# Properties predicted by machine learning for materials that may not exist

When KTi₆In₂Cl₂₁ (space group P2₁/m) is calculated with ML-r²SCAN+U+rVV10, the mh* is 8.7 mₑ.
When amorphous Ge40Sn25S35 is calculated with ML-r²SCAN with HSE06's shift (remark: a learned potential made the glass; this method failed a lab check), the predicted E_Tauc is 0.50 eV.
We ran ML-DFT-r2SCAN on Co₇₂B₁₇Al₁₁ amorphous alloy (remark: a learned potential made the glass; the modulus is about 15% above a fully relaxed glass's) and found that its Young's modulus of elasticity is 170 GPa.
When Ba₂Te₃(110) (space group I4₁md) (from the bulk band edges) is calculated with ML-DFT-HSE06, the ionization energy is 4.65 eV.
We ran ML-r²SCAN+rVV10 with HSE06 band edges on AgCl (100) with a Rb₂ZnCl₄ (001) overlayer, coincidence cell 2 and found that its ΔEv (Rb₂ZnCl₄ relative to AgCl) is -1.96 eV.
When a-Nb₂O₅-TiO₂-P₂O₅-ZrO₂ (28.5 mol% Nb₂O₅, 13.9 mol% ZrO₂ and 10.4 mol% P₂O₅, balance TiO₂) is calculated with ML-r²SCAN+rVV10 (remark: a learned potential made the glass), the mass density is 4.02 g cm⁻³.
When Bi₂Po₃(0001) (space group R3̄m) is calculated with ML-DFT-r2SCAN, the surface energy γ is 0.08 J/m^2.
We ran ML-r²SCAN+rVV10 on GeTaO₄(121) (space group Imma) and found that its ionization energy is 6.65 eV.
We ran ML-DFT-r2SCAN on Ti2VB6 (space group P6/mmm) and found that its ΔHf is -0.99 eV atom⁻¹.
When Hg₂Ti₃O₈ (space group C2/c) is calculated with ML-DFT-r2SCAN, the shear modulus μ is 34.0 GPa.
We ran ML-DFT-r2SCAN on NiPdAgGe (space group F4̄3m) and found that its plasma energy is 6.66 eV.
We ran ML-r²SCAN+U on SiNi₇Rh₂O₁₂ (space group P321) and found that its bulk modulus B0 is 206 GPa.